Surrogate-model predictions

According to surrogate r2SCAN+rVV10, V3Si(100) (Pm-3n) with a Pd(110) (Fm-3m) overlayer has an interface separation energy of 4.99 J/m2. At the surrogate r2SCAN+rVV10 level, NbRh3(111) (Pm-3m) with a Pt(100) (Fm-3m) overlayer shows an interface separation energy of 4.9 J/m2. According to surrogate r2SCAN+rVV10, MoO2(100) (P42/mnm) with a NbSb2(20-1) (C2/m) overlayer has an interface separation energy of 0.68 J/m2. At the surrogate r2SCAN+rVV10 level, Co(100) (Fm-3m) with a V8N(110) (P42/mnm) overlayer shows an interface separation energy of 4.71 J/m2. At the surrogate r2SCAN+rVV10 level, Nb2GaC(0001) (P63/mmc) with a Cr3C(011) (Pnma) overlayer shows an interface separation energy of 5.2 J/m2. At the surrogate r2SCAN+rVV10 level, Y(0001) on top of Al2O3(11−20) (corundum structure) (remark: this method failed a lab check: a work of adhesion's change between two substrates) shows a work of interfacial separation per unit area of 2.18 J/m2. According to surrogate r2SCAN+rVV10, I41md NbAs(001) on R-3c Ga2O3(10-11) (remark: this method failed a lab check: work of separation) has an interface separation energy of 3.39 J/m2. At the surrogate r2SCAN+rVV10 level, Sr(001) on top of Ti2N(111) (anti-rutile type) (remark: this method has passed no lab check, and failed one on pairs that react) shows a work of interfacial separation per unit area of 1.29 J/m2. According to surrogate r2SCAN+rVV10, YOF(0001) (R-3m) with a GaAs(110) (F-43m) overlayer has an interface separation energy of 0.24 J/m2. According to surrogate r2SCAN+rVV10, P4/mmm TiAl(101) on P63/mmc Dy(10-10) has an interface separation energy of 2.55 J/m2. At the surrogate r2SCAN+rVV10 level, SrPd2(100) (Fd-3m) with a PdTe(10-10) (P63/mmc) overlayer shows an interface separation energy of 2.01 J/m2. At the surrogate r2SCAN+rVV10 level, Sc(0001) on top of LaGaO3(100) (orthorhombic perovskite type) (remark: this method failed a lab check: a work of adhesion's change between two substrates) shows a work of interfacial separation per unit area of 3.55 J/m2. At the surrogate r2SCAN+rVV10 level, Pnma PdGe(011) on I41/amd YSi2(101) shows an interface separation energy of 1.93 J/m2. At the surrogate r2SCAN+rVV10 level, Sr2Sn(001) (Pnma) with a LaPd3(100) (Pm-3m) overlayer (remark: this method failed a lab check: work of separation) shows an interface separation energy of 2.21 J/m2. At the surrogate r2SCAN+rVV10 level, R32 Ni3S2(10-11) on F-43m BP(100) (remark: this method failed a lab check: work of separation) shows an interface separation energy of 2.11 J/m2. At the surrogate r2SCAN+rVV10 level, Sr2Sn(100) (Pnma) with a Cr2O3(01-12) (R-3c) overlayer shows an interface separation energy of 1.82 J/m2. At the surrogate r2SCAN+rVV10 level, ScPdSb(110) (F-43m) with a CrO2(110) (P42/mnm) overlayer (remark: this method failed a lab check: work of separation) shows an interface separation energy of 2.56 J/m2. At the surrogate r2SCAN+rVV10 level, MoO2(101) (P42/mnm) with an YGe(001) (Cmcm) overlayer shows an interface separation energy of 2.1 J/m2. At the surrogate r2SCAN+rVV10 level, NbPd3(001) (I4/mmm) with a Ti2AlC(0001) (P63/mmc) overlayer shows an interface separation energy of 4.94 J/m2. According to surrogate r2SCAN+rVV10, SrSi6N8(110) (Imm2) with a TiRe(100) (Pm-3m) overlayer (remark: this method failed a lab check: work of separation) has an interface separation energy of 4.22 J/m2. According to surrogate r2SCAN+rVV10, AlF3(0001) (R-3c) with an YB2(10-11) (P6/mmm) overlayer (remark: this method failed a lab check: work of separation) has an interface separation energy of 1.33 J/m2. At the surrogate r2SCAN+rVV10 level, Ru(0001) (P63/mmc) with a CrB4(100) (Pnnm) overlayer shows an interface separation energy of 5 J/m2. According to surrogate r2SCAN+rVV10, Bi(0001) on top of TiAl-terminated Ti3AlC(001) (antiperovskite type) (remark: this method has passed no lab check, and failed one on pairs that react) has a work of interfacial separation per unit area of 1.19 J/m2. According to surrogate r2SCAN+rVV10, P-4m2 InGaAs2(100) [zincblende (110)] on Pbcm TlF(001) has an interface separation energy of 0.4 J/m2.